Estimated by a model fitted to DFT

Calculations on the Cu-Be pair (CuHf–BeHf) in monoclinic HfO2 with ML-predicted DFT-HSE06 (remark: shallow levels aren't counted) yield a charge-state transition level (0/-) referenced to the VBM of 0.95 eV.